Values estimated by a neural network for materials that may not exist (not calculations).

compound & symmetry & theory & formation energy from the elements [eV atom⁻¹] \\
\hline
HoLuMgAl & F$\bar{4}$3m & ML-r2SCAN & -0.28 \\
TiRuFe$_6$ & Fm$\bar{3}$m & ML-r2SCAN & -0.06 \\
TiNi$_3$Hf$_9$ & C2/m & ML-r2SCAN & -0.17 \\
BaZrVW$_7$Si$_{18}$N$_{36}$ & P$\bar{6}$m2 & ML-r2SCAN & -1.14 \\
IrCu$_3$ & Pm$\bar{3}$m & ML-r2SCAN & 0.11 \\
Ca$_2$Pd$_3$Al$_9$ & P$\bar{3}$m1 & ML-r2SCAN & -0.61 \\
Fe53B & F-43m & ML-HSE06 & 0.01 \\
YMg$_2$Ag$_2$ & C2/m & ML-r2SCAN & -0.20 \\
NiSn$_2$Bi$_2$Ru$_6$Pt$_{13}$ & P31m & ML-r2SCAN & -0.12 \\
InS & R$\bar{3}$m & ML-optB86b-vdW & -0.55 \\
Ca$_4$RhGa & C2/c & ML-r2SCAN & -0.36 \\
Sc$_3$Ga$_6$Ni$_2$As$_3$Pt$_4$ & Pm$\bar{3}$ & ML-r2SCAN & -0.81 \\
CaSnP$_4$O$_{12}$ & C2/c & ML-r2SCAN & -2.39 \\
Ag$_5$SeTe$_4$ & C2/m & ML-r²SCAN+rVV10 & 0.00 \\
GaSb$_2$Te & P4/mmm & ML-r²SCAN+rVV10 & 0.00 \\
CeRuGe$_5$ & C2/m & ML-r2SCAN & -0.39 \\
Fr$_2$PoBr$_4$Cl$_2$ & I4/mmm & ML-r²SCAN+rVV10 & -1.44 \\
C$_{15}$H$_{10}$MnO$_7$ & C2/c & ML-r²SCAN+rVV10 & -0.48 \\
TiBe$_2$Pd & C222 & ML-r2SCAN & -0.39 \\
ScAgIn & P6$_3$/mmc & ML-r2SCAN & -0.38 \\
CeFeGeH & P4/nmm & ML-PBEsol & -0.57 \\
Sc$_3$Au$_9$Zn$_2$ & Immm & ML-r2SCAN & -0.53 \\
Sr$_4$Ir$_2$O$_9$ & P$\bar{3}$m1 & ML-r2SCAN & -2.10 \\
AlSr2YCu2O7 & Pmm2 & ML-r2SCAN & -2.59 \\